Surrogate-model predictions

compound & theory & remark & work of separation [J/m²] \\
\hline
film of orthorhombic Ti$_{6}$Ge$_{5}$(010) on trigonal CaZn$_{2}$P$_{2}$(10$\bar{1}$1) & ML-r2SCAN+rVV10 & this method failed a lab check: work of separation & 1.2 \\
film of cubic GaSb(110) on tetragonal CuGaTe$_{2}$(103) & ML-r2SCAN+rVV10 & - & 0.7 \\
film of P-AuBr(001) on orthorhombic Sr$_{3}$Sn$_{2}$O$_{7}$(100) & ML-r2SCAN+rVV10 & - & 0.3 \\
film of rhombohedral Th$_{3}$N$_{4}$(0001) on orthorhombic Ba$_{2}$ZnAs$_{2}$(110) & ML-r2SCAN+rVV10 & - & 0.7 \\